Crystal & Functional & Valence band step from Ca$_{4}$Bi$_{2}$O to Si$_{3}$Ge [eV] \\
\hline
Si$_{3}$Ge(112) [diamond structure (110)]/Ca$_{4}$Bi$_{2}$O(001) heterostructure & ML-r²SCAN+rVV10 with HSE06 band edges & -0.23 \\